Approximate values from a learned model for materials that may not exist.

We ran ML-r2SCAN meta-GGA on a (131) slab of orthorhombic CuCrON (space group Cmce) and found that its IP is 4.67 eV.
We ran ML-r²SCAN+rVV10 on a (001) slab of orthorhombic HgCdPI (space group Pmma) and found that its IP is 5.83 eV.
We ran ML-r2SCAN meta-GGA on the (010) surface of Sc2Zn6Th2O6S7 (space group Cmc21) and found that its IP is 6.26 eV.
We ran ML-r²SCAN+rVV10 on the (100) surface of RaInSb2SCl13 (space group P21/c) and found that its IP is 7.65 eV.